SnTi$_{15}$O$_{32}$ [P$\bar{4}$m2, #115], (110) face by ML-r²SCAN+rVV10 => ionization energy 7.21 eV
rhombohedral InGaZnO$_{4}$(11$\bar{2}$0) with a rhombohedral MnTiO$_{3}$(10$\bar{1}$4) overlayer by ML-r²SCAN+rVV10 with HSE06 band edges => valence band offset (MnTiO$_{3}$ relative to InGaZnO$_{4}$) 0.89 eV
Hg0.125Zn0.875S0.375Te0.625/GaP0.6875Sb0.3125 on AlAs0.3125P0.6875(001) by ML-HSE06 with spin–orbit coupling (remark: this method failed a lab check) => conduction band offset (GaP$_{0.6875}$Sb$_{0.3125}$ relative to Hg$_{0.125}$Zn$_{0.875}$S$_{0.375}$Te$_{0.625}$) 0.09 eV
Ge(TeO3)2 [P21/c], Sb on Te's site by ML-DFT-HSE06 (remark: further charges may be stable) => donor level (1+/0) above E$_{v}$ 1.20 eV
amorphous Zn0.8Hf0.2O1.2 on monolayer MoS2 by ML-r²SCAN with hybrid band edges (remark: a learned potential made the glass; this method failed a lab check) => conduction band offset (Zn$_{0.8}$Hf$_{0.2}$O$_{1.2}$ relative to MoS$_{2}$) 1.10 eV
BaBeGe [P63/mmc], (11-20) surface by ML-DFT-r2SCAN => surface energy σ 0.75 J/m²
SnTiSrCuO$_{6}$ [F$\bar{4}$3m, #216] by ML-PBE0 (remark: without LO-TO splitting) => maximum zone-center phonon frequency (no LO-TO splitting) 803 cm-1
Tl$_{2}$NbTa$_{9}$Gd$_{2}$Sr$_{4}$O$_{33}$ [P$\bar{1}$, #2], absolute temperature 300 K by ML-DFT-r2SCAN => isotopically pure lattice thermal conductivity 1.86 W m⁻¹ K⁻¹
tetragonal Sn(110)/rhombohedral BaTiF$_{6}$(11$\bar{2}$0) stack by ML-r²SCAN+rVV10 with HSE06 band edges (remark: this method failed a lab check) => electron barrier height 0.67 eV
Pb$_{3}$AlLi$_{5}$ [P6$_{3}$/mcm, #193], (11$\bar{2}$2) face by ML-DFT-r2SCAN => vacuum work function 3.62 eV
MgAg$_{2}$GeTeS$_{3}$ [Cm, #8], (010) face by an ML model of the study of adsorption in HSE06+D4 (starting from r²SCAN's structures) => H adsorption energy (HSE06+D4) 0.79 eV
amorphous Tm0.5Hf0.5O1.27N0.32 on Si by ML-r²SCAN with hybrid band edges (remark: a learned potential made the glass; this method failed a lab check; 4f levels left out) => conduction band offset (Tm$_{0.5}$Hf$_{0.5}$O$_{1.27}$N$_{0.32}$ relative to Si) 1.39 eV